{"compound": "AlP₀.₅Sb₀.₅/AlAs heterojunction, (001) orientation, at the in-plane lattice constant of GaSb", "method": "ML-HSE06 + spin-orbit coupling", "remark": "this method failed a lab check", "Ec(AlAs) - Ec(AlP₀.₅Sb₀.₅) [eV]": -0.03}
{"compound": "CuV₄O₁₁", "space_group": "Cm", "method": "ML-r2SCANh", "static dielectric constant ε0": 19.9}
{"compound": "BiCl4", "space_group": "P-1", "method": "ML-r2SCAN+rVV10", "valence-band hole effective mass [m0]": 5.2}
{"compound": "4H-SiC channel with an amorphous Ti₀.₇La₀.₃O₁.₈₅ dielectric", "method": "ML-r2SCAN with hybrid band edges", "remark": "a learned potential made the glass; this method failed a lab check", "Ec(Ti₀.₇La₀.₃O₁.₈₅) - Ec(4H-SiC) [eV]": -0.26}
{"compound": "Ac2Zr4O11", "space_group": "C2/c", "method": "ML-r2SCAN+U", "estimated Eg [eV]": 4.63}
{"compound": "(001)-oriented Sc₂ZrGa₂ surface", "space_group": "P4/mbm", "method": "ML-r2SCAN", "γ_surf [J/m²]": 1.66}
{"compound": "Ba3As2", "space_group": "R-3c", "method": "ML-r2SCAN+rVV10", "ΔEf [eV atom⁻¹]": -1.28}
{"compound": "Ag₂BiSbSe₄", "space_group": "I4̄m2", "method": "ML-r2SCAN", "ΔEf [eV atom⁻¹]": -0.23}
{"compound": "a-Ni₉₀C₇Cu₃", "method": "ML-r2SCAN", "remark": "a learned potential made the glass; the modulus is about 15% above a fully relaxed glass's", "tensile modulus [GPa]": 125}
{"compound": "TaO₂(100) [P4₂/mnm] grown on SeO₂(100) [P4₂/mbc]", "method": "ML-r2SCAN+rVV10", "remark": "this method failed a lab check", "W_sep [J/m²]": 2.01}
{"compound": "(105)-oriented Cu₃Se₄O₁₀Cl₂ surface", "space_group": "I4̄m2", "system": "from the bulk band edges", "method": "ML-HSE06", "ionisation energy [eV]": 7.76}
{"compound": "CdSe(0001)A [P6₃mc]/GaAs(110) [F4̄3m] heterostructure", "method": "ML-r2SCAN+rVV10 with HSE06 band edges", "Ev(CdSe) - Ev(GaAs) [eV]": -0.73}
{"compound": "CaMg(AsO4)F", "space_group": "C2/c", "method": "ML-r2SCAN", "remark": "without LO-TO splitting", "highest optical phonon frequency at Γ [cm⁻¹]": 860}
{"compound": "Ca₁₈Ta₂Ti₄W₃O₃₆", "space_group": "I4/mmm", "method": "ML-HSE06", "optical dielectric constant": 4.69}
{"compound": "AlRe in contact with amorphous HfO₂", "method": "ML-r2SCAN", "remark": "a learned potential made the glass", "unrelaxed Wad [J/m²]": 2.38}
{"compound": "C2H12F6O6Hf", "space_group": "P-1", "method": "ML-r2SCAN+rVV10", "valence-band hole effective mass [m0]": 22.0}